ML-r2SCAN meta-GGA gives MnAg4Te3 (space group P2/c) a ρ(300 K) of 73 μΩ-cm.